Surrogate-model predictions

At the ML-predicted HSE06 level, the yttrium–chlorine complex (Y_Al–Clᵢ) in alpha-Al₂O₃ [R-3c, No. 167] (remark: shallow levels aren't counted) shows an E_CBM - E(3+/2+) of 8.11 eV. At the surrogate HSE06 level, the yttrium–nitrogen complex (Y_Hf–Nᵢ) in m-HfO₂ (remark: shallow levels aren't counted) shows a donor ionization energy (+/0) of 3.48 eV. According to ML-estimated HSE06, the beryllium–rhenium complex (Be_Zr–Re_Zr) in HfZrO₄ [Pc, No. 7] (ordered alloy phase) (remark: shallow levels aren't counted) has an E_CBM - E(2+/+) of 4.72 eV. At the surrogate HSE06 level, the chlorine–iron complex (Clᵢ–Feᵢ) in diamond cubic Si [Fd-3m, No. 227] (remark: shallow levels aren't counted) shows a donor ionization energy (+/0) of 0.16 eV. According to ML-estimated HSE06, the zinc–fluorine complex (Zn_Mg–Fᵢ) in B1 MgO (remark: shallow levels aren't counted) has an E_CBM - E(0/−) of 5 eV.